{"compound": "La-Pd-Zn-Ca compound La2Pd4ZnCa3", "space_group": "P-4m2", "method": "ML-r2SCAN", "net magnetization [μB/atom]": 0.001}
{"compound": "Rb2Sc2SiS6", "space_group": "C2/m", "method": "ML-r2SCAN+SOC", "spin-splitting parameter α of the conduction band [eV Å]": 0.0000}